# Estimates from a network trained on simulations for possibly hypothetical materials (not first-principles results)

- Ca3LaIr2 in C2/m: ML-r2SCAN meta-GGA intraband plasma frequency 2.25 eV
- Sc5Tl2Si2 in #64: ML-r2SCAN meta-GGA intraband plasma frequency 2.18 eV
- Ni4AlSn5 in #12: ML-r2SCAN meta-GGA intraband plasma frequency 4.55 eV
- MnCa7Bi2 in #139: ML-r2SCAN meta-GGA intraband plasma frequency 1.64 eV
- RhCu5 in #65: ML-r2SCAN meta-GGA intraband plasma frequency 5.23 eV
- Rh2NiGa3 in #65: ML-r2SCAN meta-GGA intraband plasma frequency 5.04 eV
- Au5In7 in #12: ML-r2SCAN meta-GGA intraband plasma frequency 6.01 eV
- Ni2RhZn6 in #164: ML-r2SCAN meta-GGA intraband plasma frequency 5.45 eV
- InGa2Ag3Te6 in #156: ML-r2SCAN+rVV10 intraband plasma frequency 0.73 eV
- ZrNb2Ru3 in #123: ML-r2SCAN meta-GGA intraband plasma frequency 4.49 eV
- Y5MgMn3 in P63/mcm: ML-r2SCAN, from the Fermi surface average unscreened plasma frequency 1.79 eV
- Y2MnAu3Si4 in #115: ML-r2SCAN meta-GGA intraband plasma frequency 3.26 eV
- La2Ta3Ti3Zn3In7 in #65: ML-r2SCAN meta-GGA intraband plasma frequency 2.32 eV
- Ba2PdP2 in #12: ML-r2SCAN+rVV10 intraband plasma frequency 2.18 eV
- V6IrN4 in #63: ML-r2SCAN meta-GGA intraband plasma frequency 2.82 eV
- Cu8IrGa2 in #71: ML-r2SCAN meta-GGA intraband plasma frequency 5.19 eV
- Ti5Ni4P4 in I4/m: ML-r2SCAN meta-GGA intraband plasma frequency 2.46 eV
- Sr2AlGa in Fm-3m: ML-r2SCAN meta-GGA intraband plasma frequency 4.85 eV
- LaRu2Al2B in #123: ML-r2SCAN meta-GGA intraband plasma frequency 3.23 eV
- La5Pt2Ge5 in #12: ML-r2SCAN meta-GGA intraband plasma frequency 2.22 eV
- Sr4Ni3Pd3 in #194: ML-r2SCAN meta-GGA intraband plasma frequency 2.23 eV
- Zr6PtAl in #200: ML-r2SCAN meta-GGA intraband plasma frequency 3.32 eV
- Sc2Co2Ba in #127: ML-r2SCAN meta-GGA intraband plasma frequency 1.53 eV
- LaFe2C3 in #162: ML-r2SCAN meta-GGA intraband plasma frequency 1.59 eV
- Sr3LaO4 in #12: ML-r2SCAN meta-GGA intraband plasma frequency 3.33 eV
- Ba3Au2Bi4 in #12: ML-r2SCAN+rVV10 intraband plasma frequency 2.13 eV
- Hf3TaNi2 in #42: ML-r2SCAN meta-GGA intraband plasma frequency 2.85 eV
- Sc3Bi2Te in #71: ML-r2SCAN, from the Fermi surface average unscreened plasma frequency 3.56 eV
- Fe2Pt9Si in #123: ML-r2SCAN meta-GGA intraband plasma frequency 3.18 eV
- Ti9Nb9Al6Si4Au10 in #164: ML-r2SCAN meta-GGA intraband plasma frequency 1.92 eV
- NiRu3Al4 in Pmmm: ML-r2SCAN meta-GGA intraband plasma frequency 5.30 eV
- Ca3AlCu7SnPt2 in #7: ML-r2SCAN meta-GGA intraband plasma frequency 3.88 eV